{"formula": "Bi6 In2 N1 O1", "sg": "#225", "xc": "ML-r2SCAN", "plasma frequency [eV]": 4.66}
{"formula": "Al1 Ge3 Sm2", "sg": "#62", "xc": "ML-r2SCAN", "plasma frequency [eV]": 2.62}
{"formula": "Bi2 Hf1 In6", "sg": "#189", "xc": "ML-r²SCAN+rVV10", "plasma frequency [eV]": 4.15}
{"formula": "Ba2 Ge1 Sn3", "sg": "#25", "xc": "ML-r2SCAN", "plasma frequency [eV]": 3.75}
{"formula": "Ag2 S1 Se1", "sg": "#115", "xc": "ML-r²SCAN+rVV10", "plasma frequency [eV]": 4.38}
{"formula": "Cr5 Mn1 Mo6", "sg": "#71", "xc": "ML-r2SCAN", "plasma frequency [eV]": 4.41}
{"formula": "Au12 Fe1 Pt5 Sm1", "sg": "#157", "xc": "ML-r2SCAN", "plasma frequency [eV]": 3.86}
{"formula": "Sc4FePd3", "sg": "P4/mmm", "xc": "ML-r2SCAN", "plasma frequency [eV]": 4.97}
{"formula": "Al5 Fe4 Ru1", "sg": "#123", "xc": "ML-r2SCAN", "plasma frequency [eV]": 2.89}
{"formula": "Au2 Ba7 O4 Sr4", "sg": "#156", "xc": "ML-r2SCAN", "plasma frequency [eV]": 1.43}
{"formula": "Ge4 Ir2 Os2 Sr1 Y1", "sg": "#139", "xc": "ML-r2SCAN", "plasma frequency [eV]": 3.82}
{"formula": "Cr3N2", "sg": "R-3c", "xc": "ML-r2SCAN", "plasma frequency [eV]": 2.04}